| compound | method | E_v(film) - E_v(substrate) [eV] |
|---|---|---|
| magnesium dititanate (110)/yttrium pyrogermanate (001) heterojunction | ML-r²SCAN+rVV10 with HSE06 band edges | 0.5 |